Estimated by a model fitted to DFT

P-1 Ca2V2O7 (001) with a P63/mcm Nb5N6 (0001) overlayer
functional: ML-r2SCAN+rVV10
remark: this method failed a lab check: work of separation
work per unit area to separate the interface into two free surfaces: 2.26 J m⁻²

R-3m RbDyO2 (10-11) with a Fm-3m CoSi2 (111) overlayer
functional: ML-r2SCAN+rVV10
remark: this method failed a lab check: work of separation
work per unit area to separate the interface into two free surfaces: 0.64 J m⁻²

Fm-3m ThGe (100) with a Pm-3m LaMg (100) overlayer
functional: ML-r2SCAN+rVV10
work per unit area to separate the interface into two free surfaces: 1.75 J m⁻²

Immm K2PtS2 (001) with an Im-3m Fe (110) overlayer
functional: ML-r2SCAN+rVV10
remark: this method failed a lab check: work of separation
work per unit area to separate the interface into two free surfaces: 0.51 J m⁻²